At the ML-r²SCAN level, ordered ZnSe0.5S0.5 (R3m) (at 300 K) shows a lattice contribution to the thermal conductivity of 17.6 W/mK.
According to ML-r²SCAN+U+rVV10, molybdenum tetrabromide (MoBr4) (C2/c) (at 300 K) has a lattice contribution to the thermal conductivity of 0.98 W/mK.
According to ML-r²SCAN, ZnGeTeO6 (P312) (at 300 K) has a lattice contribution to the thermal conductivity of 7.6 W/mK.
According to ML-r²SCAN, RbGdZnSe3 (Cmcm) (at 300 K) has a lattice contribution to the thermal conductivity of 1.46 W/mK.
At the ML-r²SCAN+rVV10 level, ordered InBr0.75Cl2.25 (P1) (at 300 K) shows a lattice contribution to the thermal conductivity of 0.66 W/mK.
At the ML-r²SCAN level, Sc2AlGaBi2O9 (P-421m) (at 300 K) shows a lattice contribution to the thermal conductivity of 3.7 W/mK.
At the ML-r²SCAN level, SrSi2B2O8 (Pnma) (at 300 K) shows a lattice contribution to the thermal conductivity of 5.3 W/mK.
According to ML-r²SCAN+U, Ba2AlO4 (P21/c) (at 300 K) has a lattice contribution to the thermal conductivity of 1.23 W/mK.
According to ML-r²SCAN+rVV10, GaClPS (P3m1) (at 300 K) has a lattice contribution to the thermal conductivity of 8.5 W/mK.
According to ML-r²SCAN+rVV10, Be3Te2S (P3m1) (at 300 K) has a lattice contribution to the thermal conductivity of 39 W/mK.
At the ML-r²SCAN level, CaSb4O6 (P4/mmm) (at 300 K) shows a lattice contribution to the thermal conductivity of 1.77 W/mK.
According to ML-r²SCAN+rVV10, ordered Na2.5Li1.5TiS4 (C2/c) (at 300 K) has a lattice contribution to the thermal conductivity of 1.16 W/mK.
According to ML-r²SCAN+rVV10, LiBiP2S6 (P-1) (at 300 K) has a lattice contribution to the thermal conductivity of 1.08 W/mK.
According to ML-r²SCAN, Cs2Ti(IO3)6 (P2/m) (at 300 K) has a lattice contribution to the thermal conductivity of 1.01 W/mK.
At the ML-r²SCAN+rVV10 level, MgMn3Se4 (P-4m2) (at 300 K) shows a lattice contribution to the thermal conductivity of 10.6 W/mK.
According to ML-r²SCAN, NiSi2B2O8 (P-1) (at 300 K) has a lattice contribution to the thermal conductivity of 15.5 W/mK.
According to ML-r²SCAN+U, Ca3FeGe2O8 (Pmc21) (at 300 K) has a lattice contribution to the thermal conductivity of 2.99 W/mK.
According to ML-r²SCAN, SrBiAsO5 (P-1) (at 300 K) has a lattice contribution to the thermal conductivity of 2.64 W/mK.
According to ML-r²SCAN+U, YMoO3 (Pnma) (at 300 K) has a lattice contribution to the thermal conductivity of 1.91 W/mK.
At the ML-r²SCAN+rVV10 level, vanadium oxytrifluoride (VOF3) (Aem2) (at 300 K) shows a lattice contribution to the thermal conductivity of 1.77 W/mK.
At the ML-r²SCAN level, ordered Zn2Br0.125Cl0.875N (Pnnm) (at 300 K) shows a lattice contribution to the thermal conductivity of 1.01 W/mK.
At the ML-r²SCAN level, Zr2SiN4 (P21/c) (at 300 K) shows a lattice contribution to the thermal conductivity of 5.0 W/mK.
According to ML-r²SCAN, SrRh2PbO6 (R3) (at 300 K) has a lattice contribution to the thermal conductivity of 5.8 W/mK.
According to ML-r²SCAN+rVV10, ordered Lu3ScTe4.5S1.5 (Cmcm) (at 300 K) has a lattice contribution to the thermal conductivity of 1.62 W/mK.
At the ML-r²SCAN level, NiZnO3 (P21/c) (at 300 K) shows a lattice contribution to the thermal conductivity of 9.0 W/mK.
At the ML-r²SCAN level, palladium diselenide (PdSe2) (Pa-3) (at 300 K) shows a lattice contribution to the thermal conductivity of 2.49 W/mK.
According to ML-r²SCAN+U+rVV10, chromium(III) fluoride (CrF3) (Pnma) (at 300 K) has a lattice contribution to the thermal conductivity of 13.6 W/mK.
At the ML-r²SCAN level, LaCrTe3 (Pnma) (at 300 K) shows a lattice contribution to the thermal conductivity of 2.16 W/mK.
At the ML-r²SCAN+U level, Cr(SO4)Cl (P21/c) (at 300 K) shows a lattice contribution to the thermal conductivity of 3.06 W/mK.
At the ML-r²SCAN level, TiSi15Se16S16 (Cmcm) (at 300 K) shows a lattice contribution to the thermal conductivity of 1.79 W/mK.
At the ML-r²SCAN level, YAgW2O8 (C2/m) (at 300 K) shows a lattice contribution to the thermal conductivity of 1.55 W/mK.
According to ML-r²SCAN+rVV10, LaMg3As3 (R-3) (at 300 K) has a lattice contribution to the thermal conductivity of 4.3 W/mK.